Estimates, from a fitted model

# ML-estimated Debye temperature Θ_D [K]; ML-estimated room-temperature thermal conductivity [W/(cm K)]; ML-estimated bulk modulus B [gigapascals]
P$_{0.95}$Rh$_{0.05}$, 444, 0.100, 48.4
Mg$_{2}$Mo$_{3}$C (magnesium molybdenum carbide), 373, 0.123, 161
intermetallic AgBi, 120, 0.174, 49.6
BaOs$_{5}$As$_{3}$ (barium osmium arsenide), 266, 0.067, 157
W0.9Mo0.1B4.2, 792, 0.56, 275
V$_{2}$SO$_{7}$, 469, 0.0359, 51
H$_{11}$Si$_{9}$Br$_{2}$ClO, 241, 0.0262, 12.6
CsNi$_{2}$S$_{2}$ (cesium nickel sulfide), 198, 0.0360, 34.3
NiPt2Sb2, 212, 0.202, 143
CuS$_{1.98}$O$_{0.02}$ (Pa$\bar{3}$, #205), 380, 0.221, 96
CuRh$_{2}$Se$_{3.28}$Te$_{0.72}$, 193, 0.0218, 91
SrVO$_{3}$F (Pnma, #62), 395, 0.0204, 77
ZnZrSi (zinc zirconium silicide), 496, 0.223, 123
intermetallic EuNb$_{6}$Sn$_{6}$, 316, 0.0421, 114
Mg$_{0.94}$ZnMn$_{1.06}$Sb$_{2}$ (magnesium zinc manganese antimonide), 227, 0.0212, 44.4
Br$_{2}$Ni$_{3}$Te$_{2}$, 177, 0.078, 31.1
Ge$_{3}$Rh, 347, 0.101, 125
intermetallic Nb$_{0.8}$Zr$_{0.2}$, 237, 0.197, 150
YBGe, 486, 0.258, 116
HoCo4As2, 346, 0.0462, 139
V$_{3}$P$_{7}$ (vanadium phosphide), 642, 0.090, 146
intermetallic ScRhBi$_{3}$, 158, 0.062, 70
intermetallic Pd$_{0.47}$Rh$_{0.53}$, 387, 1.02, 227
CaTb$_{2}$CuO$_{5}$ (calcium terbium copper oxide), 420, 0.0249, 136
TlTa0.8Nb0.2O3, 285, 0.0142, 83
CrGe$_{2}$ (chromium germanide), 467, 0.0387, 118
La$_{5}$Er$_{2}$NbCu$_{2}$Te$_{6}$, 192, 0.0177, 55
TmMn3P4O12, 456, 0.0220, 86
YbAgCo4, 291, 0.202, 129
Ca$_{3}$Fe$_{2}$Ni$_{6}$As$_{8}$ (calcium iron nickel arsenide), 291, 0.138, 84
KAlSi (P4/nmm), 348, 0.053, 34.9
Co$_{3}$Rh$_{7}$O$_{15}$ (cobalt rhodium oxide), 420, 0.080, 203